None of the values below was calculated or measured; each is a machine-learned estimate of what the named method would yield. Some random noise has been added.

With the ML-HSE06 hybrid DFT functional, the binding energy of the added interstitial for the Ga3V cluster in Ge with an extra copper atom between lattice sites attached (remark: all defects neutral) works out to 2.59 eV.
Note that the ML-HSE06 hybrid DFT association energy for neutral pair from neutral constituents (positive = bound) for the (Pdᵢ + Cᵢ) complex in diamond cubic Si is 1.0 eV.
Q: What is the ML-HSE06 hybrid DFT binding energy of the complex for neutral defects (positive = bound) for the N–F complex (N(Si)–F(Si)) in zinc-blende Si₀.₅Ge₀.₅ (No. 216, alloy with ordered site occupancy)? A: 1.03 eV.
The ML-HSE06 hybrid DFT value of the binding energy of the complex for neutral defects (isolated defects minus complex) for La on Si's site next to Pt on Si's site in diamond cubic Si (Fd-3m) is 1.37 eV.
ML-HSE06 hybrid DFT | an interstitial tantalum atom held at a vacancy decorated with two P on adjacent substitutional sites in diamond cubic Si (Fd-3m) | attachment energy (one extra neutral interstitial joining a neutral cluster, positive if bound) | 2.9 eV
Applied to a vacancy decorated with one Zn and two C on adjacent substitutional sites in silicon (Si), ML-HSE06 hybrid DFT gives the total binding energy (energy released on assembling the neutral cluster from isolated neutral defects) as about 2.30 eV.
Note that the ML-HSE06 hybrid DFT pairing energy (energy cost of separating the pair) for neutral defects for Se on Si's site next to Sr on Si's site in zinc-blende SiGe (F-43m, an ordered alloy) is 1.76 eV.
Estimated E_b for neutral defects (> 0 is attractive) for a nearest-neighbor B_Si–Br_Si pair in zinc-blende SiGe (No. 216, compositionally ordered alloy) (ML-HSE06 hybrid DFT): 1.5 eV.
ML-HSE06 hybrid DFT puts the binding energy of the complex (neutral pair from neutral constituents, positive if bound) for a substitutional Br dopant adjacent to a substitutional In dopant (Br_Si–In_Si) in silicon at 2.1 eV.
For the F_i defect trapped by a vacancy whose nearest neighbours include three Sb in germanium (Ge) (remark: all defects neutral), ML-HSE06 hybrid DFT gives the interstitial-to-cluster binding energy as about 1.49 eV.
Modelling the (W_Si + Oᵢ) complex in Si (elemental silicon) with ML-HSE06 hybrid DFT, one finds that the binding energy (positive if they attract) (between neutral defects) is 0.7 eV.
The ML-HSE06 hybrid DFT value of the E_b (energy released on pairing) for neutral defects for Nb substituting for Ge complexed with B substituting for Si in zinc-blende SiGe (No. 216, an ordered alloy) is 1.76 eV.
Our ML-HSE06 hybrid DFT estimate of the interstitial trapping energy (energy before capture minus energy after, neutral charge states throughout) for the vacancy-centred NV cluster in diamond cubic Si (Fd-3m) after capturing an extra oxygen atom between lattice sites is about 2.69 eV.
For the binding energy of the complex (neutral defects, positive means attraction) for the Na–Ta complex (Na_Ge–Ta_i) in diamond-cubic Ge (Fd-3m), the ML-HSE06 hybrid DFT value is 2.8 eV.
If ML-HSE06 hybrid DFT is used for Au substituting for Si next to an interstitial Li atom (Au_Si–Li_i) in zinc-blende Si0.5Ge0.5 (F-43m, ordered alloy structure), the resulting binding energy Eb for neutral defects (positive means attraction) is 1.1 eV.
In the case of fluorine at an interstitial site adjacent to zirconium at an interstitial site in zinc-blende Si0.5Ge0.5 (F-43m, modeled as an ordered alloy), the E_bind for neutral defects (isolated defects minus complex) from ML-HSE06 hybrid DFT is about 1.8 eV.
The value we adopt for the ML-HSE06 hybrid DFT incremental interstitial binding energy of the complex formed when a single boron interstitial joins a complex of one vacancy and four Si on adjoining lattice sites in diamond-cubic Ge (remark: all defects neutral) is 6.4 eV.
For the cluster binding energy (isolated neutral vacancy and dopants minus the neutral cluster) for the vacancy-dopant cluster SeBe2V in diamond-cubic germanium, the ML-HSE06 hybrid DFT value is about 3.29 eV.
